Task: estimate the ML-r2SCAN+U result for Ba3W2O8 (space group P1).
Answer: electron band mass 3.6 m_0

Q: What does ML-r2SCAN+rVV10 give for Na6Cd5Ag4Se5S5 (space group C2/m)?
A: The electron band mass is 0.205 m_0.

Task: estimate the ML-r²SCAN result for LiZnAs (space group P63mc).
Answer: electron band mass 0.116 m_0

Task: estimate the ML-r2SCAN+rVV10 result for CaPb2MgTe2O12 (space group P2_1/m).
Answer: electron band mass 0.37 m_0

Q: What does ML-r²SCAN give for Li5Ca3Ga2BrO12 (space group P-1)?
A: The electron band mass is 0.76 m_0.

Q: What does ML-r²SCAN give for CuAlSnSe4 (space group I-4)?
A: The electron band mass is 0.208 m_0.

Q: What does ML-r²SCAN give for CsGaXeF10 (space group I4mm)?
A: The electron band mass is 5.1 m_0.

Task: estimate the ML-r2SCAN+rVV10 result for TlBaBr3 (space group Cmcm).
Answer: electron band mass 0.66 m_0

Q: What does ML-r2SCAN+rVV10 give for CaZn2Na6·6H2O (space group C2/m)?
A: The electron band mass is 0.62 m_0.

Q: What does ML-r²SCAN give for Ca3Np2Hg3Sb2O16 (space group P-1)?
A: The electron band mass is 6.3 m_0.

Task: estimate the ML-r²SCAN result for cesium magnesium phosphate (CsMgPO4) (space group Pna2_1).
Answer: electron band mass 0.47 m_0

Q: What does ML-r2SCAN+rVV10 give for P13H18F4O2 (space group P-1)?
A: The electron band mass is 4.2 m_0.

Q: What does ML-r2SCAN+rVV10 give for Gd3CBr5 (space group C2/c)?
A: The electron band mass is 6.8 m_0.

Task: estimate the ML-r2SCAN+rVV10 result for cesium thorate (Cs2ThO3) (space group C2/m).
Answer: electron band mass 0.62 m_0

Task: estimate the ML-r2SCAN+rVV10 result for Cs2AuCl7 (space group I4/mmm).
Answer: electron band mass 0.81 m_0

Task: estimate the ML-r²SCAN result for CsRb3Sc4S8O24 (space group P-1).
Answer: electron band mass 9.6 m_0

Task: estimate the ML-r²SCAN result for La5O4(TeO3)2Br3 (space group C2/m).
Answer: electron band mass 1.63 m_0

Task: estimate the ML-r²SCAN result for AgSnF6 (space group R-3).
Answer: electron band mass 10.9 m_0

Q: What does ML-r2SCAN+rVV10 give for Sr11Si2As10 (space group Pm)?
A: The electron band mass is 0.68 m_0.

Q: What does ML-r2SCAN+rVV10 give for NaYUSe4 (space group Imma)?
A: The electron band mass is 4.8 m_0.

Task: estimate the ML-r²SCAN result for Cs2TeBrClF4 (space group P-1).
Answer: electron band mass 2.76 m_0

Q: What does ML-r²SCAN give for Na7Nd14GeTeP7O47 (space group P-1)?
A: The electron band mass is 2.49 m_0.

Q: What does ML-r2SCAN+rVV10 give for CuP4Se3I (space group Cmce)?
A: The electron band mass is 1.23 m_0.

Task: estimate the ML-r²SCAN result for Ba3Sn3Pt2O12 (space group P3m1).
Answer: electron band mass 0.77 m_0

Task: estimate the ML-r2SCAN+rVV10 result for CdBeSiS4 (space group I-4).
Answer: electron band mass 0.45 m_0

Q: What does ML-r²SCAN give for PbOF (space group P4/nmm)?
A: The electron band mass is 0.74 m_0.

Task: estimate the ML-r²SCAN result for K3GdF6 (space group P2_1/c).
Answer: electron band mass 0.77 m_0

Task: estimate the ML-r²SCAN result for BiCuF5 (space group C2/c).
Answer: electron band mass 15.9 m_0

Q: What does ML-r2SCAN+rVV10 give for AgVO(SeO3)2 (space group Cmcm)?
A: The electron band mass is 3.5 m_0.

Task: estimate the ML-r2SCAN+rVV10 result for Rb3Ta2NBr10 (space group I4/mmm).
Answer: electron band mass 1.41 m_0

Task: estimate the ML-r2SCAN+rVV10 result for LiC4N10H10Cl2 (space group P-1).
Answer: electron band mass 8.8 m_0

Task: estimate the ML-r2SCAN+rVV10 result for Cs2LiPuI6 (space group C2/m).
Answer: electron band mass 22.1 m_0